Machine-learning estimates, not calculations

* NbPd3(001)/BeTe(100): ML-predicted r²SCAN+rVV10 (remark: this method failed a lab check: work of separation) interface separation energy 2.66 J/m²
* CuTe(001)/Ta3B2(100): ML-predicted r²SCAN+rVV10 interface separation energy 1.79 J/m²
* Zr5Al3C(0001)/Ni(111): ML-predicted r²SCAN+rVV10 interface separation energy 4.03 J/m²
* Bi(0001) on Al2O3(01−12) (corundum structure): ML-predicted r²SCAN+rVV10 (remark: this method failed a lab check: a work of adhesion's change between two substrates) work of interfacial separation per unit area 0.36 J/m²
* AlB2(10-11)/Zr5Al3C(0001): ML-predicted r²SCAN+rVV10 interface separation energy 3.82 J/m²
* fcc Co(100)/Sr(10-11): ML-predicted r²SCAN+rVV10 interface separation energy 2.09 J/m²
* I4/mcm Ta5Si3(211) on R3m InSe(0001): ML-predicted r²SCAN+rVV10 (remark: this method failed a lab check: work of separation) interface separation energy 1.11 J/m²
* FeNi3(111)/Ni3Ge(100): ML-predicted r²SCAN+rVV10 interface separation energy 4.76 J/m²
* NaF(100)/BaNiF6(10-10): ML-predicted r²SCAN+rVV10 interface separation energy 0.28 J/m²
* Nb5B6(010)/Li3N(10-10): ML-predicted r²SCAN+rVV10 (remark: this method failed a lab check: work of separation) interface separation energy 2.39 J/m²
* CuSe2(001)/hexagonal BN(0001): ML-predicted r²SCAN+rVV10 (remark: this method failed a lab check: work of separation) interface separation energy 0.27 J/m²
* LiZn(110)/GaS(0001): ML-predicted r²SCAN+rVV10 (remark: this method failed a lab check: work of separation) interface separation energy 0.54 J/m²